Machine-learning estimates, not calculations

Within ML-HSE, Fe on Ge's site next to Sn on Ge's site in diamond-cubic Ge (Fd-3m) is found to have a pairing energy (positive means attraction) for EF at the VBM of 0.02 eV.

Within ML-predicted HSE, Br on O's site next to Sn on Hf's site in HfO2 (Pca21) is found to have a pairing energy (positive means attraction) for (Br_O–Sn_Hf)• formed from Br_O• + Sn_Hf× of 0.44 eV.

Within ML-estimated HSE, Mnᵢ–Sb_Si in diamond cubic silicon is found to have a pairing energy (positive means attraction) for neutral pair from neutral constituents of 0.2 eV.

Hᵢ migration in fcc platinum (#225) was studied in surrogate r²SCAN, where its migration barrier equals 0.63 eV.

Within ML-HSE, a complex of Lu replacing Ce and Mn replacing Ce in ceria (CeO2) (remark: shallow levels aren't counted) is found to have a (3-/4-) defect level above the top of the valence band of 3.36 eV.

Vacancy-mediated calcium diffusion on the boron sublattice in zinc-blende boron arsenide (#216) (doubly negative) was studied in ML-estimated r²SCAN, where its migration barrier equals 3.66 eV.

W migration by the interstitial mechanism in TiO2 (I41/amd) (anatase, charge +3) was studied in ML-predicted r²SCAN, where its migration barrier equals 1.77 eV.

Sn_Ga–Ba_Ga in wurtzite gallium nitride was studied in estimated HSE (remark: shallow levels aren't counted), where its (2+/+) defect level above the top of the valence band equals 0.22 eV.

Within ML-estimated HSE, Cᵢ–F_P in ZB indium phosphide (remark: shallow levels aren't counted) is found to have a (+/0) defect level above the top of the valence band of 0.82 eV.

Feᵢ–Li_La in rhombohedral lanthanum aluminate (#167) was studied in ML-HSE (remark: shallow levels aren't counted), where its (+/0) defect level above the top of the valence band equals 1.98 eV.

Within ML-estimated HSE, Y_Ga–Cd_Ga in IGZO (InGaZnO₄) (#10) (ordered alloy) (remark: shallow levels aren't counted) is found to have a (0/-) defect level above the top of the valence band of 0.69 eV.

Within estimated HSE, Cu_Zn–Ag_Zn in wurtzite zinc oxide (#186) is found to have a pairing energy (positive means attraction) for EF at the CBM of 0.19 eV.